Estimates for ideal, clean interfaces

Task: estimate the surrogate r2SCAN+rVV10 result for Ag2SiO3(011) on Te(10-10).
Answer: work of separation 1 J/m²

Task: estimate the surrogate r2SCAN+rVV10 result for P-3m1 CaCd2P2(10-11) on P63mc ZnO(10-10).
Answer: work of separation 1.1 J/m²

Task: estimate the surrogate r2SCAN+rVV10 result for SrPd5(0001) on BaSiO3(001) (remark: this method failed a lab check: work of separation).
Answer: work of separation 1 J/m²

Q: What does surrogate r2SCAN+rVV10 give for Cmcm CaAg(001) on Pm-3m NdB6(111)?
A: The work of separation is 1.4 J/m².

Task: estimate the surrogate r2SCAN+rVV10 result for CuAu(101) on WO3(010) (monoclinic tungsten trioxide structure) (remark: this method failed a lab check: a work of adhesion's change between two substrates).
Answer: work of separation 0.5 J/m²

Q: What does surrogate r2SCAN+rVV10 give for Fddd Ag2SO4(001) on P42/ncm AuBr(001)?
A: The work of separation is 0.3 J/m².

Task: estimate the surrogate r2SCAN+rVV10 result for PaN(111) on Pt(111).
Answer: work of separation 6 J/m²

Task: estimate the surrogate r2SCAN+rVV10 result for FeB(001) on ZnPtF6(01-12) (remark: this method failed a lab check: work of separation).
Answer: work of separation 1.7 J/m²

Task: estimate the surrogate r2SCAN+rVV10 result for TiN(100) on Co2B(110).
Answer: work of separation 2.9 J/m²

Task: estimate the surrogate r2SCAN+rVV10 result for Pmmn Cu3Al(001) on P-3m1 La2O2S(0001) (remark: this method failed a lab check: work of separation).
Answer: work of separation 0.9 J/m²

Task: estimate the surrogate r2SCAN+rVV10 result for Pm-3m VTc(100) on Fm-3m PtIn2(111).
Answer: work of separation 2.8 J/m²

Q: What does surrogate r2SCAN+rVV10 give for Ca(001) bonded to Al-terminated AlB2(0001) (aluminium diboride type) (remark: this method has passed no lab check, and failed one on pairs that react)?
A: The work of separation is 1.4 J/m².

Task: estimate the surrogate r2SCAN+rVV10 result for Sr(111) bonded to SiO2(001) (α-cristobalite structure) (remark: this method failed a lab check: a work of adhesion's change between two substrates).
Answer: work of separation 2.6 J/m²

Task: estimate the surrogate r2SCAN+rVV10 result for Al(100) on Ta3N5(001) (remark: this method failed a lab check: work of separation).
Answer: work of separation 1.6 J/m²

Task: estimate the surrogate r2SCAN+rVV10 result for Mg2GeO4(110) on Rb2Te(110).
Answer: work of separation 1.2 J/m²

Task: estimate the surrogate r2SCAN+rVV10 result for Cu3Sn(100) on Ti3Se4(10-10).
Answer: work of separation 1.2 J/m²

Task: estimate the surrogate r2SCAN+rVV10 result for YAg(110) on Bi2Ru2O7(110).
Answer: work of separation 4.1 J/m²

Q: What does surrogate r2SCAN+rVV10 give for Ta2Ni(211) on Ba3SiO5(110) (remark: this method failed a lab check: work of separation)?
A: The work of separation is 1.8 J/m².

Task: estimate the surrogate r2SCAN+rVV10 result for Pd7Se4(100) on CsPbF3(100) (remark: this method failed a lab check: work of separation).
Answer: work of separation 0.7 J/m²

Q: What does surrogate r2SCAN+rVV10 give for NbAu2(11-20) on ZnSiAs2(110) (remark: this method failed a lab check: work of separation)?
A: The work of separation is 2 J/m².

Q: What does surrogate r2SCAN+rVV10 give for Nb4O5(201) on cubic La(111)?
A: The work of separation is 2.1 J/m².

Task: estimate the surrogate r2SCAN+rVV10 result for Ga(010) bonded to CaO(001) (rock salt type) (remark: this method failed a lab check: a work of adhesion's change between two substrates).
Answer: work of separation 0.7 J/m²

Task: estimate the surrogate r2SCAN+rVV10 result for Mo3B2(201) on MoC(10-10).
Answer: work of separation 5 J/m²

Task: estimate the surrogate r2SCAN+rVV10 result for P4/mmm CuAu(110) on F-43m BeTe(111)B (remark: this method failed a lab check: work of separation).
Answer: work of separation 1.1 J/m²